These calculated values have been blurred a little, so none is exact

approximate HSE06 predicts that Al on the Hf sublattice next to one Ti atom in place of a host Hf atom in polar orthorhombic HfO2 has a ε(-2/-3) − E_V of 5.16 eV.